Machine-learning estimates, not calculations

ScAl<sub>3</sub>(110) on top of CoGe<sub>2</sub>(111) by ML-predicted r²SCAN+rVV10 => work of separation W<sub>sep</sub> 2.59 J/m^2
Ca(001) on a Ta-terminated CuAl2-type Ta<sub>2</sub>B(001) substrate by ML-predicted r²SCAN+rVV10 (remark: this method has passed no lab check, and failed one on pairs that react) => work of separation W<sub>sep</sub> 2.05 J/m^2
MoB<sub>2</sub>(01-12) on top of WSi<sub>2</sub>(110) by ML-predicted r²SCAN+rVV10 => work of separation W<sub>sep</sub> 3.6 J/m^2
ilmenite-type CaSnO<sub>3</sub>(10-14) on top of Si<sub>3</sub>Ge(110) [diamond structure (100)] by ML-predicted r²SCAN+rVV10 => work of separation W<sub>sep</sub> 1.54 J/m^2
Ti<sub>3</sub>Al(0001) on top of OsP<sub>2</sub>(010) by ML-predicted r²SCAN+rVV10 (remark: this method failed a lab check: work of separation) => work of separation W<sub>sep</sub> 4.8 J/m^2
Cu<sub>3</sub>Au(111) on a Sn-terminated orthorhombic perovskite-type SrSnO<sub>3</sub>(010) substrate by ML-predicted r²SCAN+rVV10 (remark: this method failed a lab check: a work of adhesion's change between two substrates) => work of separation W<sub>sep</sub> 1.46 J/m^2
K(110) on top of Ba<sub>2</sub>HfS<sub>4</sub>(110) by ML-predicted r²SCAN+rVV10 (remark: this method failed a lab check: work of separation) => work of separation W<sub>sep</sub> 0.61 J/m^2
Li(110) on a Nb-terminated 211 MAX-type Nb<sub>2</sub>AlC(0001) substrate by ML-predicted r²SCAN+rVV10 (remark: this method has passed no lab check, and failed one on pairs that react) => work of separation W<sub>sep</sub> 2.4 J/m^2